Task: estimate the ML-r2SCAN with hybrid band edges result for the a-Ga₀.₇Sn₀.₃O₁.₆₅/4H-SiC heterojunction (remark: a learned potential made the glass; this method failed a lab check).
Answer: conduction band discontinuity (Ga₀.₇Sn₀.₃O₁.₆₅ relative to 4H-SiC) -1.60 eV

Task: estimate the ML-r2SCAN with hybrid band edges result for the a-Ti₀.₉Sc₀.₁O₁.₉₅/GaP heterojunction (remark: a learned potential made the glass; this method failed a lab check).
Answer: conduction band discontinuity (Ti₀.₉Sc₀.₁O₁.₉₅ relative to GaP) 0.13 eV

Task: estimate the ML-r2SCAN with hybrid band edges result for the a-NdO₁.₀₉N₀.₂₇/ML WSe₂ heterojunction (remark: a learned potential made the glass; this method failed a lab check; 4f levels left out).
Answer: conduction band discontinuity (Nd₁O₁.₀₉N₀.₂₇ relative to WSe₂) 2.17 eV

Q: What does ML-r2SCAN with hybrid band edges give for the a-B₀.₆Hf₀.₄O₁.₇/ML WSe₂ heterojunction (remark: a learned potential made the glass; this method failed a lab check)?
A: The conduction band discontinuity (B₀.₆Hf₀.₄O₁.₇ relative to WSe₂) is 1.87 eV.

Task: estimate the ML-r2SCAN with hybrid band edges result for the a-Nb₀.₇Si₀.₃O₂.₃₅/SiGe₃ heterojunction (remark: a learned potential made the glass; this method failed a lab check).
Answer: conduction band discontinuity (Nb₀.₇Si₀.₃O₂.₃₅ relative to SiGe₃) 0.87 eV

Q: What does ML-r2SCAN with hybrid band edges give for the a-Y₀.₆Al₀.₄O₁.₅/Si heterojunction (remark: a learned potential made the glass; this method failed a lab check)?
A: The conduction band discontinuity (Y₀.₆Al₀.₄O₁.₅ relative to Si) is 1.78 eV.

Q: What does ML-r2SCAN with hybrid band edges give for the a-Al₀.₆Sr₀.₄O₁.₃/GaN heterojunction (remark: a learned potential made the glass; this method failed a lab check)?
A: The conduction band discontinuity (Al₀.₆Sr₀.₄O₁.₃ relative to GaN) is 2.11 eV.

Task: estimate the ML-r2SCAN with hybrid band edges result for the a-LaO₁.₀₉N₀.₂₇/ML MoSe₂ heterojunction (remark: a learned potential made the glass; this method failed a lab check).
Answer: conduction band discontinuity (La₁O₁.₀₉N₀.₂₇ relative to MoSe₂) 2.39 eV

Task: estimate the ML-r2SCAN with hybrid band edges, after melting in r2SCAN result for the a-HfO₂/ML WSe₂ heterojunction (remark: this method failed a lab check).
Answer: conduction band discontinuity (HfO₂ relative to WSe₂) 1.53 eV

Q: What does ML-r2SCAN with hybrid band edges give for the a-Al₀.₇In₀.₃N/GaN heterojunction (remark: a learned potential made the glass; this method failed a lab check)?
A: The conduction band discontinuity (Al₀.₇In₀.₃N₁ relative to GaN) is -0.17 eV.

Q: What does ML-r2SCAN with hybrid band edges give for the a-Al₀.₆Hf₀.₄N₁.₁₃/GaN heterojunction (remark: a learned potential made the glass; this method failed a lab check)?
A: The conduction band discontinuity (Al₀.₆Hf₀.₄N₁.₁₃ relative to GaN) is 0.62 eV.

Task: estimate the ML-r2SCAN with hybrid band edges result for the a-Zn₀.₆Sc₀.₄O₁.₂/Si heterojunction (remark: a learned potential made the glass; this method failed a lab check).
Answer: conduction band discontinuity (Zn₀.₆Sc₀.₄O₁.₂ relative to Si) 0.31 eV

Q: What does ML-r2SCAN with hybrid band edges give for the a-Lu₀.₉Mg₀.₁O₁.₄₅/GaN heterojunction (remark: a learned potential made the glass; this method failed a lab check)?
A: The conduction band discontinuity (Lu₀.₉Mg₀.₁O₁.₄₅ relative to GaN) is 1.29 eV.

Q: What does ML-r2SCAN with hybrid band edges give for amorphous Ti0.7Hf0.3O2 on Si3Ge (remark: a learned potential made the glass; this method failed a lab check)?
A: The conduction band discontinuity (Ti₀.₇Hf₀.₃O₂ relative to Si₃Ge) is 0.51 eV.

Q: What does ML-r2SCAN with hybrid band edges give for amorphous B0.8Er0.2O1.5 on Si (remark: a learned potential made the glass; this method failed a lab check; 4f levels left out)?
A: The conduction band discontinuity (B₀.₈Er₀.₂O₁.₅ relative to Si) is 2.80 eV.

Q: What does ML-r2SCAN with hybrid band edges give for the a-Tm₀.₅Zn₀.₅O₀.₉₁N₀.₂₃/GaN heterojunction (remark: a learned potential made the glass; this method failed a lab check; 4f levels left out)?
A: The conduction band discontinuity (Tm₀.₅Zn₀.₅O₀.₉₁N₀.₂₃ relative to GaN) is 0.26 eV.

Task: estimate the ML-r2SCAN with hybrid band edges result for the a-Al₀.₈Sn₀.₂O₁.₆/4H-SiC heterojunction (remark: a learned potential made the glass; this method failed a lab check).
Answer: conduction band discontinuity (Al₀.₈Sn₀.₂O₁.₆ relative to 4H-SiC) -0.36 eV

Q: What does ML-r2SCAN with hybrid band edges give for the a-P₀.₈In₀.₂O₂.₃/AlGaAs₂ heterojunction (remark: a learned potential made the glass; this method failed a lab check)?
A: The conduction band discontinuity (P₀.₈In₀.₂O₂.₃ relative to AlGaAs₂) is 1.92 eV.

Q: What does ML-r2SCAN with hybrid band edges give for the a-Nb₀.₉Al₀.₁O₂.₄/Si heterojunction (remark: a learned potential made the glass; this method failed a lab check)?
A: The conduction band discontinuity (Nb₀.₉Al₀.₁O₂.₄ relative to Si) is 0.19 eV.

Task: estimate the ML-r2SCAN with hybrid band edges result for the a-Zn₀.₆Nd₀.₄O₁.₂/GaN heterojunction (remark: a learned potential made the glass; this method failed a lab check; 4f levels left out).
Answer: conduction band discontinuity (Zn₀.₆Nd₀.₄O₁.₂ relative to GaN) 0.29 eV

Q: What does ML-r2SCAN with hybrid band edges give for the a-LuScO₃/ML WS₂ heterojunction (remark: a learned potential made the glass; this method failed a lab check)?
A: The conduction band discontinuity (LuScO₃ relative to WS₂) is 2.81 eV.

Q: What does ML-r2SCAN with hybrid band edges give for amorphous Al0.9Nd0.1O1.5 on GaN (remark: a learned potential made the glass; this method failed a lab check; 4f levels left out)?
A: The conduction band discontinuity (Al₀.₉Nd₀.₁O₁.₅ relative to GaN) is 2.48 eV.

Q: What does ML-r2SCAN with hybrid band edges give for amorphous Nd0.6Zr0.4O1.24N0.31 on 4H-SiC (remark: a learned potential made the glass; this method failed a lab check; 4f levels left out)?
A: The conduction band discontinuity (Nd₀.₆Zr₀.₄O₁.₂₄N₀.₃₁ relative to 4H-SiC) is -0.02 eV.

Q: What does ML-r2SCAN with hybrid band edges give for amorphous Ta2Si2O9 on Ge (remark: a learned potential made the glass; this method failed a lab check)?
A: The conduction band discontinuity (Ta₂Si₂O₉ relative to Ge) is 2.24 eV.